Approximate values from a learned model for possibly hypothetical materials

According to ML-DFT-HSE06, PtScF6 [No. 2] has a predicted bandgap of 3.14 eV.

At the ML-DFT-r2SCAN level, Pd3Pt on amorphous SiO2 (remark: a learned potential made the glass; this method failed a lab check) shows an effective work function (EWF) of 4.81 eV.

According to ML-r2SCAN+rVV10 with HSE06 band edges, Hf (10-10) on a Ge4As2Te7 (0001) substrate (remark: this method failed a lab check) has an n-type SBH of 0.08 eV.

At the ML-DFT-r2SCAN level, CaV3GaFe6N5 [No. 63] shows a bulk resistivity at room temperature of 85 μΩ-cm.